Calculated results with some random noise added

1. 4H-SiC in P63mc, interstitial C next to interstitial O: approximate HSE06 binding energy with the Fermi level at mid-gap 2.83 eV